Surrogate-model predictions:

* C10H16AtTiO4 (P2_1/m, #11): ML-r2SCAN+rVV10 shifted to the HSE06 gap Abbe number 23
* Ni4Mn3 (I4/mmm, #139): ML-r²SCAN single-crystal elastic constant C12 116 GPa
* RaIr2O4 (Pnma, #62): ML-r²SCAN saturation magnetisation μ_0M_s 0.01 T
* CaRuIrGa2 (P4/nmm, #129): ML-r²SCAN ε″ (interband, 1 eV) 43